Approximate values: calculated results with some random noise added.

Within approximate HSE06, the binding energy (positive if they attract) (Fermi level at the host's own trapped hole's level) for a Nb–vacancy defect pair (Nb(Ti)–V(O)) in tetragonal SrTiO₃ (#140) (remark: sensitive to the host's soft mode; the perfect host can distort, which the reference lacks) comes to -0.66 eV.
The approximate HSE06 prediction for the binding energy (positive if they attract) (F_O(+1) + v_O(+2) → F_O–v_O(+3)) of F on O's site next to a vacancy of O in θ-Al2O3 (C2/m) is about -0.7 eV.
In approximate r2SCAN (VASP, relaxed, spin orbit: False), the shift of the electron barrier associated with Si-site In at the junction of amorphous Hf₀.₅₀Si₀.₅₀ with Si (sample no. 4, layer 2, site no. 3, local environment: 1 Hf, 4 Si) is 0.2 eV.
Next is Zr₃Ir on top of GaN (101̄0) (remark: this method failed its lab check), where approximate r2SCAN with HSE06 band edges puts the hole barrier at 2.56 eV.
The short answer is that the approximate r²SCAN upper bound on the migration barrier (within the (2 0 -1) plane) for diffusion of interstitial S in θ-Al₂O₃ (neutral) is about 3.16 eV.
Checked the approximate HSE06 with spin–orbit coupling hole barrier from the first layer into the second for the interface of SiGe (50% Ge) with SiGe (62.5% Ge) (substrate: Si₀.₇₅Ge₀.₂₅(001)) and got about 0.07 eV.
For reference, the approximate HSE06 segregation energy (from the interior of Ge) for Ga in place of Ge or Si at the interface of Ge on Si(111) (1.95×10¹⁴ per cm²) is about 0.09 eV.
The approximate HSE06 prediction for the metastable transition level below conduction band (+2/+1) of a Cl–In defect pair (Cl(Te)–In(Cd)) in zinc-blende CdTe (#216) is 0.90 eV.
The electron barrier for a film of SrGa₄ (101) (I4/mmm) on AlF₃ (112̄0) (R3̄c) (remark: this method failed a lab check: a barrier's change between two metals on one substrate), according to approximate r2SCAN+rVV10 with HSE06 band edges, is 1.69 eV.
Property: electron barrier from the lower sheet into the upper; system: a bilayer with PtSe₂ on top of Sb₂Te₃; approximate r2SCAN+rVV10 with HSE06 band edges value: 0.43 eV.
